Neural-network predictions for materials that may not exist (not first-principles results).

crystal; symmetry; functional; electrical resistivity times electron MFP [×10⁻¹⁶ Ω m²]
Ta3B2; P4/mbm; ML-r²SCAN; 15.6
La3Fe2SiSb5Pt3; P63/mmc; ML-r²SCAN+rVV10; 41.8
Pd3TbC; Pm-3m, no. 221; ML-r²SCAN; 14.0
CaMg4CuSn2; R-3m; ML-r²SCAN; 27.6
Mn8C13F3; P1, no. 1; ML-r²SCAN+U; 81
GaIn6ZnSc3; Cm, no. 8; ML-r²SCAN; 16.7
Mo2YSb2; I4/mmm, no. 139; ML-r²SCAN; 18.7
In2Ta2NbS6; R32; ML-r²SCAN; 45.0
Ir3ZnLa2; P4/mmm, no. 123; ML-r²SCAN; 15.4
PdSn3ZnNb4Ta8Sr2; P1, no. 1; ML-r²SCAN; 21.2
Y6FO12; R-3, no. 148; ML-r²SCAN; 120
AuCo6ZnSc6; Immm, no. 71; ML-r²SCAN; 21.2